crystal, symmetry, system, functional, ionization energy [eV]
triclinic Ca2Fe2TaN5 (calcium iron tantalum nitride), P1, "(11-1) slab, from the bulk band edges", ML-r2SCAN meta-GGA, 3.68
Ga4GeO8, C2/m, "(20-1) surface, from the bulk band edges", ML-r2SCAN meta-GGA, 9.28
monoclinic ordered K0.5Li0.5F(001), C2/c, from the bulk band edges, ML-r2SCAN meta-GGA, 7.47
tetragonal Cu2MgGeSe4(001), I-42m, from the bulk band edges, ML-r2SCAN meta-GGA, 4.88